Surrogate-model predictions

| Crystal | Method | Remark | Result |
|---|---|---|---|
| K$_2$Pt(111)/Al$_4$C$_3$(0001) interface | estimated r2SCAN+rVV10 | - | work of separation per unit area 0.46 J/m² |
| Fm-3m Ag(110) on Pm-3m ScAl3(110) | estimated r2SCAN+rVV10 | - | work of separation per unit area 2.84 J/m² |
| TiSi(001)/SrCuAs(0001) interface | estimated r2SCAN+rVV10 | this method failed a lab check: work of separation | work of separation per unit area 0.91 J/m² |
| HgIn(01$\bar{1}$2)/V$_2$AlC(0001) interface | estimated r2SCAN+rVV10 | - | work of separation per unit area 3.07 J/m² |
| Nb$_6$C$_5$(021)/Ac$_2$O$_3$(0001) interface | estimated r2SCAN+rVV10 | this method failed a lab check: work of separation | work of separation per unit area 1.72 J/m² |
| NiAl(110)/CoSi(110) | estimated r2SCAN+rVV10 | this method has passed no lab check, and failed one on pairs that react | interface separation energy 2.79 J/m² |
| Sr$_2$NBr(10$\bar{1}$4)/MgF$_2$(101) interface | estimated r2SCAN+rVV10 | - | work of separation per unit area 0.54 J/m² |
| Ge(100)/K$_2$O(111) interface | estimated r2SCAN+rVV10 | - | work of separation per unit area 0.52 J/m² |
| P-43m Cu3VSe4(110) on I-42d CuGaSe2(110) | estimated r2SCAN+rVV10 | - | work of separation per unit area 0.68 J/m² |
| Pm-3m Ba3SnO(100) on Fd-3m SrPd2(100) | estimated r2SCAN+rVV10 | - | work of separation per unit area 2.2 J/m² |
| TbZn(111)/TaC(100) interface | estimated r2SCAN+rVV10 | - | work of separation per unit area 2.25 J/m² |
| Ba$_2$Bi$_2$O$_5$(100)/BiCuS$_2$(001) interface | estimated r2SCAN+rVV10 | - | work of separation per unit area 0.63 J/m² |
| CaIn$_2$P$_2$(0001)/SrBr$_2$(100) interface | estimated r2SCAN+rVV10 | - | work of separation per unit area 0.76 J/m² |
| Ta(110)/InPO$_4$(001) interface | estimated r2SCAN+rVV10 | this method failed a lab check: work of separation | work of separation per unit area 2.41 J/m² |
| TbAs(100)/ScAl$_3$(100) interface | estimated r2SCAN+rVV10 | - | work of separation per unit area 1.86 J/m² |
| P6/mmm BaAg5(11-21) on Pm-3m TbHg(100) | estimated r2SCAN+rVV10 | - | work of separation per unit area 2.24 J/m² |
| Ta(100)/ScAlN$_2$(110) [wurtzite (10-10)] interface | estimated r2SCAN+rVV10 | this method failed a lab check: work of separation | work of separation per unit area 2.6 J/m² |
| Ru(0001)/Si$_3$Ge(110) [diamond structure (100)] interface | estimated r2SCAN+rVV10 | this method failed a lab check: work of separation | work of separation per unit area 3.65 J/m² |
| SrSn(111)/Mo(100) interface | estimated r2SCAN+rVV10 | - | work of separation per unit area 2.44 J/m² |
| SrGa$_4$(101)/BaAg$_5$(10$\bar{1}$0) interface | estimated r2SCAN+rVV10 | - | work of separation per unit area 1.95 J/m² |
| SrHg(110)/MgPd(111) interface | estimated r2SCAN+rVV10 | - | work of separation per unit area 2.12 J/m² |
| CuGaS$_2$(110)/Li$_2$Se(110) interface | estimated r2SCAN+rVV10 | - | work of separation per unit area 0.45 J/m² |
| TiAl$_3$(101)/Hf$_5$Te$_4$(110) interface | estimated r2SCAN+rVV10 | - | work of separation per unit area 1.65 J/m² |
| Li(100)/Sr$_3$Ti$_2$O$_7$(001) interface | estimated r2SCAN+rVV10 | this method failed a lab check: work of separation | work of separation per unit area 1.04 J/m² |